A fitted model's guesses (not calculations)

amorphous Gd0.7Ga0.3O1.5 on Si was studied in ML-r²SCAN with hybrid band edges (remark: a learned potential made the glass; this method failed a lab check), where its conduction band lineup (Gd0.7Ga0.3O1.5 measured from Si) equals 1.22 eV. AlGaAs2 covered by a-La2O3 was studied in ML-r²SCAN with hybrid band edges (remark: a learned potential made the glass; this method failed a lab check), where its conduction band lineup (La2O3 measured from AlGaAs2) equals 1.25 eV. GaN covered by a-Hf0.8Nb0.2O1.8N0.2 was studied in ML-r²SCAN with hybrid band edges (remark: a learned potential made the glass; this method failed a lab check), where its conduction band lineup (Hf0.8Nb0.2O1.8N0.2 measured from GaN) equals 1.06 eV. Within ML-r²SCAN with hybrid band edges, amorphous Y0.9Ti0.1O1.55 on GaN (remark: a learned potential made the glass; this method failed a lab check) is found to have a conduction band lineup (Y0.9Ti0.1O1.55 measured from GaN) of 1.46 eV.